## HfTi$_2$Ni$_6$Ir$_3$ (P4/mmm)
ML-DFT-r2SCAN results
ρλ along the worst axis: 24.5 ×10⁻¹⁶ Ω m²

## Zr6PdBi2 (P-62m)
ML-DFT-r2SCAN results
ρλ along the worst axis: 57 ×10⁻¹⁶ Ω m²

## Y2PdPtC (P4/mmm)
ML-DFT-r2SCAN results
ρλ along the worst axis: 19.3 ×10⁻¹⁶ Ω m²

## Mo$_6$Ru$_5$Pd (Immm)
ML-DFT-r2SCAN results
ρλ along the worst axis: 11.1 ×10⁻¹⁶ Ω m²

## Mo$_4$ZnSiB$_2$ (P$\bar{6}$m2)
ML-DFT-r2SCAN results
ρλ along the worst axis: 27.4 ×10⁻¹⁶ Ω m²

## Rh2Pt8Sb (C2/m)
ML-DFT-r2SCAN results
ρλ along the worst axis: 14.2 ×10⁻¹⁶ Ω m²

## V3ScNi8 (P3m1)
ML-DFT-r2SCAN results
ρλ along the worst axis: 22.8 ×10⁻¹⁶ Ω m²

## Ag$_2$TiNiIr$_2$Al$_3$ (P2/m)
ML-DFT-r2SCAN results
ρλ along the worst axis: 29.6 ×10⁻¹⁶ Ω m²

## SrRh$_2$Sn (P6$_3$/mmc)
ML-DFT-r2SCAN results
ρλ along the worst axis: 40.1 ×10⁻¹⁶ Ω m²

## MgZn$_9$Ga$_2$Ag$_7$Pd$_2$ (P4/mmm)
ML-DFT-r2SCAN results
ρλ along the worst axis: 13.4 ×10⁻¹⁶ Ω m²

## Pt$_6$Au$_3$Ga (P2$_1$/m)
ML-DFT-r2SCAN results
ρλ along the worst axis: 18.8 ×10⁻¹⁶ Ω m²

## Ag$_4$ScSe$_4$ (I$\bar{4}$2m)
ML-DFT-r2SCAN results
ρλ along the worst axis: 42.2 ×10⁻¹⁶ Ω m²